A fitted model's guesses for real and hypothetical materials (not first-principles results).

crystal	symmetry	case	functional	remark	result
P63/mmc NbSe2(0001) on P4/nmm LaCuOS(001)	-	-	ML-r2SCAN+rVV10 with HSE06 band edges	this method failed a lab check	Schottky barrier Φn 2.34 eV
Nb6NiSb2	P-4	(001) surface	ML-DFT (r2SCAN)	-	surface energy γ 1.93 J m-2
barium metatantalate	#62	Ba diffusing interstitially, ion charge: 2, path: the easiest	ML-HSE06 on a learned potential's paths	-	migration barrier Em 3.32 eV
amorphous Si48Al39Ta13 oxide	-	-	ML-DFT (r2SCAN)	a learned potential made the glass	formation energy -2.97 eV/atom
a-Al₂O₃ covered by WZn, with 7 O/nm² at the interface	-	-	ML-DFT (r2SCAN)	a learned potential made the glass; this method failed a lab check	effective work function 4.90 eV
Ba2 Ca1 Sr1 Te4	#10	-	ML-r2SCAN+rVV10	-	CBM effective mass 0.39 mₑ
Lu₅Si₃ contact on H-terminated diamond(111)	-	-	ML-r2SCAN with HSE06 band edges	this method failed a lab check	Schottky barrier Φn 4.31 eV
In2 Li2 Se3 Te1 (100)	#5	-	ML-r2SCAN+rVV10	-	surface energy γ 0.59 J m-2